Machine-learning estimates, not calculations

Compound  Method  Remark  Work of separation [J/m^2]
hexagonal MgB<sub>2</sub>(10-11)/tetragonal CoGa<sub>3</sub>(111)  ML-r²SCAN+rVV10  -  2
hexagonal Sc<sub>5</sub>Si<sub>3</sub>(0001)/rhombohedral Bi<sub>2</sub>Te<sub>3</sub>(0001)  ML-r²SCAN+rVV10  this method failed a lab check: work of separation  2.1
oP<sub>10</sub>-CrB<sub>4</sub>(100)/defect chalcopyrite ZnIn<sub>2</sub>Se<sub>4</sub>(100)  ML-r²SCAN+rVV10  this method failed a lab check: work of separation  1.9
hexagonal HfB<sub>2</sub>(10-11)/hexagonal YB<sub>2</sub>(10-11)  ML-r²SCAN+rVV10  -  2.8